Within ML-r²SCAN, a (100) slab of P1 Pt3 Sn6 Sr1 Y3 (I4mm) is found to have a surface energy γ of 0.76 J m⁻².

Within ML-r2SCAN+rVV10 with HSE06 band edges, the Rh(110)/Li₂Te(111) contact, lattice match 3 (remark: this method failed a lab check) is found to have a Φ_Bn of 1.11 eV.

A (20-21) slab of As1 C2 S1 V4 (P-6m2) was studied in ML-r2SCAN+D4, where its surface energy γ equals 1.75 J m⁻².

A (11-20) slab of Ni1 Si3 Y2 (P6/mmm) was studied in ML-RPBE, where its OH adsorption energy (RPBE) equals -1.53 eV.

Within ML-r²SCAN, amorphous Si51La30B19 (remark: a learned potential made the glass) is found to have a formation energy of -0.39 eV/atom.

The interchange of one Sc atom and one Si atom in Sc1 Si2 Zr1 (P4/nmm) (charge: 0) was studied in ML-r²SCAN, where its formation energy of a close antisite pair equals 3.19 eV.

Rh(001) on SrF₂(110) (fluorite structure) was studied in ML-r2SCAN+rVV10 (remark: this method failed a lab check), where its W_sep equals 0.64 J m⁻².

Within ML-r2SCAN+rVV10, ML MoSSe (S side down)/TiC(100) is found to have a work of adhesion W_adh for rigid separation of 0.48 J m⁻².

Within ML-r²SCAN, Cu at infinite dilution in tin (P6₃/mmc) is found to have a solution energy E_sol (elemental solute reference) of 1.18 eV.

Ba1 In2 O4 (Ama2) was studied in ML-r²SCAN, where its ion-clamped dielectric constant equals 3.95.

Within ML-r2SCAN+rVV10 with HSE06 band edges, Pt(111) on Si₂N₂O(010) (sinoite structure) is found to have a Φ_Bn of 4.69 eV.

Cs migration by the vacancy mechanism in Cs2SO4 (I4/mmm) (charge: 1, path: the easiest) was studied in ML-r2SCAN on a learned potential's paths, where its activation energy for migration equals 0.50 eV.

bilayer AuBr was studied in ML-r2SCAN+rVV10 (remark: this method failed a lab check), where its work of separation W_sep equals 0.255 J m⁻².

Within ML-r²SCAN, Lu3Sc13O24 (C2) (remark: without LO-TO splitting) is found to have a highest optical phonon frequency at Γ of 666 cm-1.

A (13-2) slab of Ag9 Ba1 Zn3 (C2/m) was studied in ML-r²SCAN, where its surface energy γ equals 0.85 J m⁻².

Na2 O6 Pd1 Se2 (R-3m) was studied in ML-r2SCAN+U (remark: without LO-TO splitting), where its highest optical phonon frequency at Γ equals 831 cm-1.